Machine-learning estimates, not calculations

| Compound | Functional | Remark | Work of separation [J/m²] |
|---|---|---|---|
| SmRh (111) on hexagonal MoTe<sub>2</sub> (0001) | ML-r2SCAN+rVV10 | this method failed a lab check: work of separation | 1.36 |
| ScNi<sub>2</sub> (110) on CuAu (110) | ML-r2SCAN+rVV10 | - | 3.54 |
| SrAg<sub>5</sub> (0001) on BaNb<sub>4</sub>O<sub>6</sub> (001) | ML-r2SCAN+rVV10 | - | 1.27 |
| VTc (111) on δ-NbN (100) | ML-r2SCAN+rVV10 | - | 3.19 |
| Rb<sub>2</sub>Se<sub>3</sub> (110) on KHoS<sub>2</sub> (0001) | ML-r2SCAN+rVV10 | - | 0.5 |
| LaZn (110) on TaIr<sub>3</sub> (111) | ML-r2SCAN+rVV10 | - | 3.49 |
| Fm-3m MgSe(100) on Fd-3m Si(111) | ML-r2SCAN+rVV10 | - | 1.13 |
| GaSb (111)B on SnSb<sub>2</sub>Te<sub>4</sub> (0001) | ML-r2SCAN+rVV10 | - | 0.44 |